formula & symmetry & functional & mean sound speed [km/s] \\
\hline
tetragonal As4 Bi5 S1 & I4/mmm, no. 139 & ML-DFT (r2SCAN) & 1.9 \\
tetragonal calcium barium indium nitride (Ca₂Ba₂In₂N) & I4₁/amd, no. 141 & ML-DFT (r2SCAN) & 2.5 \\
Mg2SeS & I-42d & ML-r2SCAN+rVV10 & 3.0 \\
monoclinic V₄W₄Cr₃ intermetallic & C2/m, no. 12 & ML-DFT (r2SCAN) & 3.1 \\
cubic TaMnFeAu intermetallic & F4̄3m, no. 216 & ML-DFT (r2SCAN) & 2.6 \\
LaOs2 & Cmcm & ML-DFT (r2SCAN) & 1.6 \\
monoclinic B1 C4 S2 V9 & C2, no. 5 & ML-DFT (r2SCAN) & 5.5 \\
hexagonal Hf₆Sn₂Al intermetallic & P6̄2m, no. 189 & ML-DFT (r2SCAN) & 2.7 \\